Machine-learning estimates, not calculations

formula & symmetry & case & functional & remark & result \\
\hline
monoclinic hafnium oxide & #14 & titanium-tungsten pair (TiHf–WHf) & ML-predicted HSE06 & - & pair binding energy for n-type limit, E_F = E_c (positive if bound) -0.68 eV \\
beta-silicon nitride & - & boron-carbon pair (BSi–CN) & ML-estimated HSE06 & - & pair binding energy for B_Si^0 + C_N^1+ ⇌ (B_Si-C_N)^1+ (positive if bound) 1.49 eV \\
monoclinic gallium oxide & - & phosphorus-silicon pair (PO–SiGa) & ML-estimated HSE06 & shallow levels aren't counted & transition level (2+/4+) above E_v 1.48 eV \\
hexagonal gallium nitride & - & tellurium-beryllium pair (Te_N–Be_i) & ML-estimated HSE06 & shallow levels aren't counted & transition level (1+/3+) above E_v 2.82 eV \\
sapphire (alumina) & - & gallium-niobium pair (GaAl–NbAl) & surrogate HSE06 & - & pair binding energy for Ga_Al^0 + Nb_Al^1- ⇌ (Ga_Al-Nb_Al)^1- (positive if bound) 0.34 eV \\
4H-silicon carbide & - & beryllium on the carbon site next to vanadium on the silicon site & ML-HSE06 & - & pair binding energy for E_F = E_v + E_g/2 (positive if bound) 1.59 eV \\
zinc-blende boron nitride & #216 & diffusion of interstitial ruthenium, q=0 & surrogate r2SCAN & - & migration barrier 1.4 eV \\
low quartz (silica) & - & germanium-phosphorus pair (GeSi–PSi) & ML-predicted HSE06 & - & pair binding energy for Ge_Si^0 + P_Si^1- ⇌ (Ge_Si-P_Si)^1- (positive if bound) 1.11 eV \\
wurtzite BeO & P63mc & Ge on Be's site next to I on O's site & ML-estimated HSE06 & - & pair binding energy for Ge_Be^0 + I_O^1- ⇌ (Ge_Be-I_O)^1- (positive if bound) 2.95 eV \\
zinc-blende gallium arsenide & - & tantalum-oxygen pair (Ta_Ga–O_i) & ML-HSE06 & - & pair binding energy for Ta_Ga^1+ + O_i^0 ⇌ (Ta_Ga-O_i)^1+ (positive if bound) 0.28 eV \\
IGZO & #10 & lanthanum-nitrogen pair (La_In–N_i), ordered alloy structure & estimated HSE06 & shallow levels aren't counted & double donor level (1+/2+) below E_c 1.97 eV \\
HZO & #7 & yttrium-vacancy pair (YZr–VHf), ordered alloy structure & ML-HSE06 & - & pair binding energy for neutral pair from neutral constituents (positive if bound) 0.95 eV \\
In2O3 & Ia-3 & Mn migration by the interstitial mechanism, bixbyite, charge 0 & ML-r2SCAN & - & migration barrier 0.73 eV \\
zinc-blende SiGe & F-43m & Be on Si's site next to O on Si's site, an ordered alloy & ML-estimated HSE06 & shallow levels aren't counted & double acceptor level (2-/1-) above E_v 0.9 eV \\
rhombohedral perovskite lanthanum aluminate & - & boron-niobium pair (BLa–NbAl) & estimated HSE06 & shallow levels aren't counted & triple donor level (2+/3+) above E_v 0.19 eV \\
diamond-cubic carbon & #227 & vacancy-assisted diffusion of substitutional tungsten on carbon sites, q=+1 & ML-predicted r2SCAN & - & migration barrier 7.55 eV \\